| Formula | Space group | Case | Theory | Remark | Result |
|---|---|---|---|---|---|
| TiPdAg | P4/nmm | (103) surface | ML-DFT-r2SCAN | - | work function 4.3 eV |
| C$_{8}$F$_{10}$Br$_{2}$N$_{6}$Zn | C2/c, No. 15 | - | ML-DFT-HSE06 | - | estimated band gap 4.9 eV |
| Li$_{4}$CrO$_{5}$ | C2/c, No. 15 | - | ML-DFT-r2SCAN | - | static dielectric constant 16 |
| amorphous P69Zr25B6 oxynitride with 8% N | - | - | ML-r²SCAN+rVV10 | a learned potential made the glass | Young's modulus 67 GPa |